Properties predicted by machine learning for known or invented materials

crystal; theory; valence-band edge of MoTe2 above that of VS4 [eV]
hexagonal MoTe2 (0001) on top of monoclinic VS4 (11-1); ML-r²SCAN+rVV10 with HSE06 band edges; 0.3